We used a machine-learned model to estimate what the named method would give for every value below; these are not calculations or measurements. Some random noise has been added.

Method: ML-estimated r2SCAN; property: dopant segregation energy (positive if the dopant prefers the semiconductor interior to every interface site); structure: the VIr/SiGe(001) interface with an interstitial Zn atom (remark: an idealized interface); value: about -2.5 eV.
Q: What is the ML-estimated r2SCAN+rVV10 relaxed work of separation (cost per unit area of detaching the film, with the impurity on the more favourable face) for orthorhombic perovskite-type LaScO3(100) covered first with an amount of F equivalent to 1/2 ML and then with Sr(001) (remark: this method failed a lab check: a work of adhesion's change between two substrates)? A: about 1.1 J/m2.
The predicted binding energy (separated minus paired, all defects neutral) for the Zn_Si substitutional defect paired with the C_i defect at nearest-neighbour distance in SiGe, using ML-estimated HSE06, is about 1.3 eV.
Density functional theory with ML-estimated HSE06 puts the pair binding energy for a complex of one W atom in an interstitial position and one Pd atom in place of a host Ge atom at nearest-neighbour separation in SiGe, ordered as zinc blende (the real alloy is random) (remark: all defects neutral) at 1.9 eV.
Entry for TiSi (FeB type) on SiGe(001) with one S atom in an interstitial position at the interface (remark: an idealized interface): ML-estimated r2SCAN solute segregation energy (energy with the dopant at its preferred interface site less that with it in the semiconductor) = -1.97 eV.
Turning to a complex of Na occupying one Si site and a single Al interstitial at nearest-neighbour separation in silicon (remark: all defects neutral), the ML-estimated HSE06 defect-pair binding energy amounts to about 4.6 eV.
Within the ML-estimated HSE06 approximation, the neutral-interstitial binding energy for the defect in Si made by adding an extra H atom between lattice sites to a vacant site bordered by one P in substitutional positions takes the value 2.63 eV.
Note that the ML-estimated HSE06 neutral-interstitial binding energy for a dopant-vacancy complex of composition Te3V in silicon after capturing interstitial Mn is about 1.1 eV.
The ML-estimated HSE06 result for the binding energy (drop in energy from two distant neutral defects to one neutral pair) of interstitial S adjacent to the Cd-on-Ge substitution in SiGe, ordered as zinc blende (the real alloy is random) is about 1.0 eV.
Applied to N on the O sublattice in the first coordination shell of Fe at an interstitial site in α-Al2O3, ML-estimated HSE06 gives the association energy (energy released on pairing, with all species neutral) as 5.6 eV.
The ML-estimated HSE06 prediction for the pair binding energy of one Bi atom in place of a host O atom and an extra Nb atom between lattice sites on neighbouring sites in rhombohedral LaAlO3 (remark: all defects neutral) is 4.4 eV.
When a complex of a single vanadium interstitial and Ag at a site normally held by Si at nearest-neighbour separation in SiGe, ordered as zinc blende (the real alloy is random) is treated with ML-estimated HSE06, the defect-pair binding energy (all species neutral, positive for attraction) is 2.11 eV.
The ML-estimated HSE06 functional places the total binding energy (energy released on assembling the neutral cluster from isolated neutral defects) for a cluster of three C and one Te substituted next to a vacancy in Ge at about 3.1 eV.
In the case of a defect pair in hafnon, HfSiO4 with the Pt_i defect next to a single S atom replacing O, the binding energy (cost of moving the two defects far apart, all species neutral) from ML-estimated HSE06 is about 1.06 eV.
Using ML-estimated r2SCAN+rVV10, we find that the relaxed separation work for the TiN(001)/HfO2(101) (tetragonal zirconia structure) boundary decorated with 11.1 S atoms per square nanometre (remark: this method failed a lab check: a work of adhesion's change between two substrates) is about 0.48 J/m2.
